Surrogate-model predictions

Formula & Theory & Remark & Work of separation (WoS) [J/m^2] \\
\hline
orthorhombic AlGaN₂(010) [wurtzite (10-10)] covered by cubic YSe(100) & surrogate r²SCAN+rVV10 & this method failed a lab check: work of separation & 1.47 \\
monoclinic Ni₃Sn₄(001) covered by tetragonal CoPt(100) & surrogate r²SCAN+rVV10 & - & 3.29 \\
Fm-3m Li2Se(110) on P4/nmm LaOBr(001) & surrogate r²SCAN+rVV10 & - & 0.35 \\
orthorhombic Bi₂O₂S(021) covered by rhombohedral InSe(0001) & surrogate r²SCAN+rVV10 & - & 0.26 \\